# ML estimates for real and hypothetical materials (not first-principles results)

We ran ML-r²SCAN+rVV10 with HSE06 band edges on the CaNb$_{2}$O$_{6}$ (100) (Pbcn)/DyCl$_{3}$ (021) (Cmcm) heterojunction (remark: 4f levels left out) and found that its valence-band edge of CaNb$_{2}$O$_{6}$ above that of DyCl$_{3}$ is 2.40 eV.

We ran ML-HSE06 on cubic thallium(III) oxide and found that its optical dielectric constant is 6.40.

When the (001) face of triclinic CsRbY$_{2}$S$_{4}$ [No. 2] is calculated with ML-r²SCAN+rVV10, the E$_{vac}$ − E$_{VBM}$ is 2.02 eV.

We ran ML-r²SCAN+rVV10 on hexagonal Y$_{3}$GeSe [No. 173] and found that its predicted band gap E$_{g}$ is 0.00 eV.

When the (110) face of tetragonal Ga$_{8}$Cu$_{7}$Pt$_{6}$W [No. 139] is calculated with ML-RPBE, the work function is 4.54 eV.

We ran ML-r2SCAN on Pd4B3 [Pnma] (remark: without LO-TO splitting) and found that its top zone-centre optical mode is 735 cm⁻¹.

We ran ML-r²SCAN+rVV10 on the Bi (01$\bar{1}$2)–1L GaTe interface and found that its unrelaxed work of adhesion is 0.28 J/m^2.

We ran ML-r²SCAN on a learned potential's paths on v$_{Se}$ migration in rhombohedral TlMo$_{6}$Se$_{8}$ [No. 148] (path: the easiest) and found that its barrier height for migration is 1.17 eV.